Values estimated by a neural network for real and hypothetical materials

## orthorhombic Cu1 Mg3 S4 Se4 [Pnma]
ML-DFT (r2SCAN) results
elastic constant C33: 88 GPa

## orthorhombic Cr1 S3 Ta1 [Pnma]
ML-r²SCAN+rVV10 results
elastic constant C33: 128 GPa

## La5Zr2Ga [Pbam]
ML-DFT (r2SCAN) results
elastic constant C33: 62 GPa

## orthorhombic Al1 B1 Nb3 [Cmcm]
ML-DFT (r2SCAN) results
elastic constant C33: 340 GPa

## Sr3NiGe4 [Cmmm]
ML-DFT (r2SCAN) results
elastic constant C33: 110 GPa

## monoclinic Cl4 Co1 Fe3 O16 [Pm]
ML-r²SCAN+U results
elastic constant C33: 71 GPa

## hexagonal Co1 Sb2 Zr6 [P-62m]
ML-DFT (r2SCAN) results
elastic constant C33: 175 GPa

## Ca2GeAl3 [Cm]
ML-DFT (r2SCAN) results
elastic constant C33: 104 GPa

## hexagonal Ca1 Mg1 Pb1 [P-6m2]
ML-DFT (r2SCAN) results
elastic constant C33: 69 GPa

## rhombohedral C8 La15 Si6 Ti6 [R-3]
ML-DFT (r2SCAN) results
elastic constant C33: 129 GPa

## rhombohedral Ag8 Au8 Ca7 Nb1 [R-3m]
ML-DFT (r2SCAN) results
elastic constant C33: 108 GPa

## Ra2RuOF6 [Cc]
ML-DFT (r2SCAN) results
elastic constant C33: 117 GPa

## hexagonal Ag2 Cu1 Sc3 Y3 [P-62m]
ML-DFT (r2SCAN) results
elastic constant C33: 85 GPa

## orthorhombic PrInO3 (praseodymium indate) [Pnma]
ML-DFT (r2SCAN) results
elastic constant C33: 248 GPa

## Sc3Si4Ni2Pd2W [P-3m1]
ML-DFT (r2SCAN) results
elastic constant C33: 247 GPa

## monoclinic Hg1 Mg1 O4 Zn2 [P2_1]
ML-DFT (r2SCAN) results
elastic constant C33: 164 GPa